Surrogate-model predictions

Q: What does ML-estimated r2SCAN+rVV10 give for I4/mmm Dy2O2Te(102) on P63mc CdSe(11-20)?
A: The work of separation is 0.47 J m⁻².